# Estimates from a network trained on simulations (not calculations)

C12H36Cl3CrO6S6 [R-3]
functional: ML-r2SCAN+rVV10
hole density of states mass: 17 m_e

Ba2 Cu2 O11 Tb2 Ti2 [P4/mmm]
functional: ML-r²SCAN
hole density of states mass: 2.9 m_e